Predictions of a model fitted to DFT for possibly hypothetical materials.

formula & symmetry & system & method & result \\
\hline
Na$_{2}$YSi$_{6}$N$_{9}$ & Cm, monoclinic & (10$\bar{1}$) facet, from the bulk band edges & ML-r²SCAN & EA 1.2 eV \\
C$_{5}$H$_{9}$N$_{2}$O$_{8}$Ga & C222$_{1}$, orthorhombic & - & ML-r²SCAN+rVV10 shifted to the HSE06 gap & double refraction for 589 nm light 0.09 \\
Au$_{4}$Mo$_{2}$O$_{11}$ & P4$_{2}$/n, tetragonal & - & ML-r²SCAN & predicted band gap in the presence of spin-orbit coupling 0.5 eV \\
Na$_{2}$MgCl$_{4}$ & P4$_{1}$22, tetragonal & - & ML-r²SCAN+rVV10 & theoretical density 2.2 g/cm^3 \\
RuRh2Pd & I-4m2 & - & ML-r²SCAN & min. plasma freq. 5.7 eV \\
LaAl3(BO3)4 & C2 & - & ML-r²SCAN shifted to the HSE06 gap & direct optical absorption onset E$_{onset}$ at 10 μm⁻¹ 7.9 eV \\
TlScSiS$_{4}$ & Pnma, orthorhombic & - & ML-r²SCAN+rVV10 shifted to the HSE06 gap & refractive index n$_{c}$ at 589 nm 2.7 \\
CaPdPtAl$_{2}$ & P4/nmm, tetragonal & - & ML-r²SCAN & 13 component of the elastic stiffness tensor in Voigt notation 100 GPa \\
S$_{2}$Au$_{6}$Ge & P$\bar{3}$m1, trigonal & - & ML-r²SCAN & product of resistivity and mean free path 27 ×10⁻¹⁶ Ω m² \\
Sr$_{2}$Ni$_{12}$P$_{7}$ & P$\bar{6}$, hexagonal & - & ML-r²SCAN & spin polarization at E$_{F}$ -2 % \\
As(SeO$_{4}$)Ga & Ccc2, orthorhombic & - & ML-r²SCAN+U shifted to the HSE06 gap & double refraction for 589 nm light 0.12 \\
MgAg$_{2}$Ge$_{2}$ & P$\bar{3}$m1, trigonal & - & ML-r²SCAN & root mean square (RMS) electron velocity on the Fermi surface 10 ×10⁵ m/s \\
Hf2ZrFeIr2Cd3 & Cm & - & ML-r²SCAN & density of states at the Fermi level with spin-orbit coupling 0.55 per eV per atom \\
SV$_{2}$Pd$_{6}$ & R3m, rhombohedral & - & ML-r²SCAN & transport spin polarisation -6 % \\
K2NaLiTe2O6 & Cmc21 & - & ML-r²SCAN+U & F$_{vib}$ including zero-point energy at 298 K 12 meV atom⁻¹ \\
YSiAgGeAu & I222, orthorhombic & - & ML-r²SCAN & mean sound velocity v$_{m}$ 2.5 km s⁻¹ \\